Machine-learning estimates, not calculations

Compound, Case, Functional, Result
baddeleyite (ZrO2), Mg on Zr's site next to interstitial Ni, ML-estimated HSE06, stabilization energy of the pair in Mg_Zr(-2) + Ni_i(+1) → Mg_Zr–Ni_i(-1) 1.18 eV
monoclinic HfO2, nearest-neighbor pair of a Na_i interstitial and manganese replacing a hafnium atom, surrogate HSE06, binding energy (positive if they attract) (Mn_Hf(+2) + Na_i(+1) → Mn_Hf–Na_i(+3)) -0.07 eV
4H-SiC, first-neighbour pair formed by the P-on-Si substitution and W occupying one C site, ML-estimated HSE06, binding energy associated with P_Si(+1) + W_C(+1) → P_Si–W_C(+2) 0.08 eV